| compound | space group | functional | spin-splitting coefficient αCB [eV Å] |
|---|---|---|---|
| LaAl₂PBr₆ | I4/m | ML-r2SCAN+SOC | 0.000 |
| ordered Rb₀.₅Na₀.₅Sn₂As₃ | R3m | ML-r2SCAN+SOC | 0.203 |
| K₂SiO₃ | Pnma | ML-r2SCAN+SOC | 0.000 |
| ordered K₀.₄Rb₀.₆AgTe₂ | C2/m | ML-r2SCAN+SOC | 0.000 |
| ordered Cs₀.₁₂₅K₀.₈₇₅Sb | P2₁/c | ML-r2SCAN+SOC | 0.000 |
| BaTeSe₃ | Pna2₁ | ML-r2SCAN+SOC | 0.568 |
| TeF₄ | I4₁/amd | ML-r2SCAN+SOC | 0.000 |
| ordered InSe₀.₅S₂.₅ | P1 | ML-r2SCAN+SOC | 0.162 |
| Cs2Tl3SbO6 | C2/m | ML-r2SCAN+SOC | 0.000 |
| LaCaN₃ | C2/m | ML-r2SCAN+SOC | 0.000 |
| C₁₅H₁₂N₂O₄ | P1̄ | ML-r2SCAN+SOC | 0.000 |
| SrSeO₄ | Cmcm | ML-r2SCAN+SOC | 0.000 |
| ordered Rb₁.₅Na₀.₅MgH₄ | R3 | ML-r2SCAN+SOC | 0.078 |
| Ca₂AlCrO₅ | Ima2 | ML-r2SCAN+SOC | 0.039 |
| La3(FeO3)S3 | P-1 | ML-r2SCAN+SOC | 0.000 |
| Pa₄H₄I₂₁Br₃ | P1̄ | ML-r2SCAN+SOC | 0.000 |